Machine-learning estimates, not calculations

P63/mmc Sr(10-11) on Im-3m Li(110) | ML-predicted r2SCAN+rVV10 | work of interfacial separation: 0.81 J/m^2
Ga(010) on top of TiSi-terminated Ti₅Si₃(101̄1) | ML-predicted r2SCAN+rVV10 (remark: this method has passed no lab check, and failed one on pairs that react) | work of separation (WoS): 2.8 J/m^2
cubic GaSb(110) with a cubic YH₂(111) overlayer | ML-predicted r2SCAN+rVV10 (remark: this method failed a lab check: work of separation) | work of interfacial separation: 1.09 J/m^2
CoAl(110) on Cu2O(111) (cuprite structure) | ML-predicted r2SCAN+rVV10 (remark: this method failed a lab check: a work of adhesion's change between two substrates) | work of separation (WoS): 2.4 J/m^2
hexagonal NiAs(101̄1) with a bcc Li(110) overlayer | ML-predicted r2SCAN+rVV10 | work of interfacial separation: 2.19 J/m^2
tetragonal PrOI(001) with a ZrSi2-type HfGe₂(010) overlayer | ML-predicted r2SCAN+rVV10 (remark: this method failed a lab check: work of separation) | work of interfacial separation: 0.32 J/m^2
monoclinic NbAs₂(201̄) with a hexagonal Mg(0001) overlayer | ML-predicted r2SCAN+rVV10 | work of interfacial separation: 1.85 J/m^2
monoclinic NbTe₂(101̄) with a tetragonal Ti₅Se₄(110) overlayer | ML-predicted r2SCAN+rVV10 | work of interfacial separation: 0.43 J/m^2
tetragonal Ni₂B(110) with a tetragonal Ti₂N(110) overlayer | ML-predicted r2SCAN+rVV10 | work of interfacial separation: 4.86 J/m^2
rhombohedral Bi(011̄5) with a bcc Cr(100) overlayer | ML-predicted r2SCAN+rVV10 | work of interfacial separation: 1.71 J/m^2
hexagonal BN(0001) with a CsCl-type ThTe(110) overlayer | ML-predicted r2SCAN+rVV10 (remark: this method failed a lab check: work of separation) | work of interfacial separation: 0.42 J/m^2
α-B₆O(011̄2) with a tetragonal Hf₃Te₂(001) overlayer | ML-predicted r2SCAN+rVV10 (remark: this method failed a lab check: work of separation) | work of interfacial separation: 0.93 J/m^2